Estimates for ideal, clean interfaces

compound  functional  remark  work of separation [J/m²]
orthorhombic ScSi(010) on top of rhombohedral RbIO3(11-20)  surrogate r2SCAN+rVV10  this method failed a lab check: work of separation  2.8
Pm-3m MgAg(100) on I4/mcm Ir3Si(001)  surrogate r2SCAN+rVV10  -  3.5
cubic NdZn(111) on top of trigonal La2O3(0001)  surrogate r2SCAN+rVV10  this method failed a lab check: work of separation  1.3
hexagonal NiSb(10-10) on top of tetragonal BaCu2O2(100)  surrogate r2SCAN+rVV10  this method failed a lab check: work of separation  0.9
monoclinic MoO2(010) on top of hexagonal Dy(0001)  surrogate r2SCAN+rVV10  -  3.7
cubic ZrN(100) on top of cubic YPt3(100)  surrogate r2SCAN+rVV10  -  3.4
cubic ScNi2(110) on top of rhombohedral PtTe(0001)  surrogate r2SCAN+rVV10  -  2.4
tetragonal Hf2Si(001) on top of cubic K2O(110)  surrogate r2SCAN+rVV10  this method failed a lab check: work of separation  1.5
orthorhombic ZrGe(110) on top of tetragonal SrZnF4(001)  surrogate r2SCAN+rVV10  this method failed a lab check: work of separation  1
trigonal ZrTe2(0001) on top of cubic SiGe(110)  surrogate r2SCAN+rVV10  this method failed a lab check: work of separation  0.4
hexagonal Tl(10-10) on top of rhombohedral CaSnO3(01-12)  surrogate r2SCAN+rVV10  this method failed a lab check: work of separation  0.6
cubic LaMg2(100) on top of hexagonal BaAgP(10-10)  surrogate r2SCAN+rVV10  this method failed a lab check: work of separation  1.5
cubic V(110) on top of cubic CrN(100)  surrogate r2SCAN+rVV10  this method failed a lab check: work of separation  3
orthorhombic HfSi(210) on top of monoclinic Y2Si2O7(110)  surrogate r2SCAN+rVV10  this method failed a lab check: work of separation  1.1
Pnma TiSi(110) on P21/m HfS3(001)  surrogate r2SCAN+rVV10  this method failed a lab check: work of separation  1.7
Pm-3m HoTl(111) on Pm-3m YAg(111)  surrogate r2SCAN+rVV10  -  2.6